# Properties predicted by machine learning for possibly hypothetical materials (not calculations)

When the In0.875Al0.125P0.25Sb0.75/CdTe heterojunction grown on Hg0.625Mg0.375Te(001) is calculated with ML-HSE06 with spin–orbit coupling (remark: this method failed a lab check), the valence band discontinuity ΔEv (positive if higher in In0.875Al0.125P0.25Sb0.75) is 0.56 eV.
When Ba3Si2O7 (P21/c) is calculated with ML-r2SCAN, the ion-clamped dielectric constant is 3.02.